The numbers that follow are not calculations or measurements: all are machine-learned estimates of what the specified method would give. Some random noise has been added.

System: the (Naᵢ + Cᵢ) complex in fluorite CaF₂; functional: surrogate HSE06 hybrid DFT; association energy for neutral defects (energy cost of separating the pair): 4.1 eV.
The surrogate HSE06 hybrid DFT value of the pairing energy for neutral pair from neutral constituents (energy cost of separating the pair) for As on S's site next to Hf on Mo's site in 2H-MoS2 (P63/mmc) is 0.3 eV.
For the complex formed by an As-site vacancy and Cl on the As site in CuAu-I ordered In0.5Ga0.5As (an ordered alloy), we find the surrogate HSE06 hybrid DFT binding energy (positive if they attract) (between neutral defects) to be about 0.88 eV.
Method: surrogate HSE06 hybrid DFT; property: binding energy of the complex (neutral defects, positive if bound); structure: a zirconium interstitial defect paired with phosphorus substituting for sulfur (Zrᵢ–P_{S}) in zinc blende ZnS (F4̄3m); value: 3.71 eV.
Property: binding energy (positive if they attract) (between neutral defects); system: iron on the gallium site complexed with an arsenic vacancy defect in CuAu-I ordered In₀.₅Ga₀.₅As (P4̄m2, compositionally ordered alloy); surrogate HSE06 hybrid DFT value: 0.1 eV.
The surrogate HSE06 hybrid DFT functional places the binding energy (positive if they attract) (between neutral defects) for the Bi_N–Mo_Al complex in 2H-aluminum nitride at 1.5 eV.
Within the surrogate HSE06 hybrid DFT approximation, the association energy for neutral defects (energy released on pairing) for the Ge-Na pair (Ge$_{\mathrm{In}}$–Na$_{\mathrm{i}}$) in cubic In$_2$O$_3$ takes the value -0.49 eV.
The binding energy for neutral pair from neutral constituents (> 0 is attractive) that surrogate HSE06 hybrid DFT assigns to La on Hf's site next to interstitial Mn in HfZrO4 (Pc, an ordered alloy) is about 4.9 eV.
Modelling an extra Li atom on the monolayer adjacent to the Ni_W substitutional defect in monolayer WSe2 (remark: all defects neutral) with surrogate HSE06 hybrid DFT, one finds that the defect-pair binding energy is 1.8 eV.
The surrogate HSE06 hybrid DFT functional places the pair binding energy for neutral defects (positive if bound) for a defect pair of tin on the aluminum site and a cobalt interstitial (Sn<sub>Al</sub>–Co<sub>i</sub>) in 2H-AlN at about 0.3 eV.
The pairing energy (positive if bound) for neutral defects for the Cl(i)–Hf(i) pair in Si2N2O (#36), according to surrogate HSE06 hybrid DFT, is 5.19 eV.
Note on the vacancy-Cr pair (V(As)–Cr(i)) in cubic GaAs: complex binding energy for neutral defects (positive means attraction) with surrogate HSE06 hybrid DFT is 2.31 eV.
In the surrogate HSE06 hybrid DFT description of an Au interstitial neighboring a substitutional Sb impurity at the Ge site in α-quartz germania (P3121), the binding energy (positive if they attract) (between neutral defects) is about 2.4 eV.
Estimated binding energy of the complex for neutral pair from neutral constituents (energy cost of separating the pair) for Br on As's site next to interstitial Al in cubic BAs (surrogate HSE06 hybrid DFT): 0.30 eV.
In the surrogate HSE06 hybrid DFT description of Ga on In's site next to interstitial Mn in zinc-blende InP (F-43m), the complex binding energy for neutral defects (energy released on pairing) is about 0.2 eV.
Going by surrogate HSE06 hybrid DFT, the defect-pair binding energy for the V_Te defect and an added Mo atom on top of the layer side by side in monolayer MoTe2 (remark: all defects neutral) should be about 1.6 eV.
Method: surrogate HSE06 hybrid DFT; property: pair binding energy; structure: monolayer MoSe2 with a single W adatom sitting right next to one H atom in place of a host Se atom (remark: all defects neutral); value: 1.2 eV.
For reference, the surrogate HSE06 hybrid DFT binding energy of the complex (positive means attraction) for neutral defects for a vacancy of O next to P on Si's site in HfSiO4 (I41/amd) is 1.6 eV.
